Surrogate-model predictions for possibly hypothetical materials

With ML-r²SCAN+rVV10, we obtain for CsV16Si4Te16 in P4/m a shear modulus of 12.8 GPa. Calculations on F_Se in CuAu2NbSe4 in P-42m, No. 111 with ML-r²SCAN with HSE06 band edges (remark: further charges may be stable) yield a transition level above valence band (0/-1) of 1.36 eV. Calculations on MgS0.375Se0.625/Si0.125Ge0.875 on InP(001) with ML-HSE06+SOC (remark: this method failed a lab check) yield a hole barrier from the first layer into the second of -2.33 eV. Calculations on Ni4B3 in contact with InGaAs2(110) with ML-r²SCAN yield an interface energy of 1.20 J/m².